The numbers that follow are not calculations or measurements: all are machine-learned estimates of what the specified method would give. Some random noise has been added.

Note that the ML-HSE06 cluster binding energy (isolated neutral vacancy and dopants minus the neutral cluster) for a single As2Zn2V defect in Si is 7.23 eV.
System: a Ni–Fe defect pair (Ni_i–Fe_i) in α-germanium; functional: ML-HSE06; pairing energy (neutral pair from neutral constituents, positive means attraction): 1.2 eV.
This section concerns the carbon-phosphorus pair (C$_\text{Si}$–P$_\text{Si}$) in zincblende Si$_{0.5}$Ge$_{0.5}$ (No. 216, alloy in an ordered configuration), whose complex binding energy (neutral pair from neutral constituents, positive = bound) in ML-HSE06 is about 0.88 eV.
Result for a Sc–Te defect pair (ScSi–TeSi) in diamond cubic silicon (Fd-3m), ML-HSE06 level, binding energy (positive if they attract) (between neutral defects): 2.29 eV.
What does ML-HSE06 give for the complex binding energy (positive = bound) for neutral defects of the S_Ge-Au_Ge associate in diamond-cubic Ge? 1.45 eV.
We report the ML-HSE06 binding energy (positive if they attract) (between neutral defects) for a Li interstitial adjacent to an Ag interstitial in diamond-cubic germanium as about 1.06 eV.
Next is the O interstitial trapped by the vacancy-centred SbV cluster in diamond cubic Si (remark: all defects neutral), where ML-HSE06 puts the interstitial-to-cluster binding energy at about 2.0 eV.
According to ML-HSE06, the pair binding energy for neutral defects (positive if bound) for a gold–antimony defect pair (Au_Si–Sb_Si) in diamond cubic Si equals 1.3 eV.
